Rough figures, taken from calculations and perturbed at random

Compound  Case  Method  Binding energy of the complex (energy released on pairing) for Fermi level at the valence band maximum [eV]
4H-SiC  P_Si-F_C  approximate DFT-HSE06  -1.47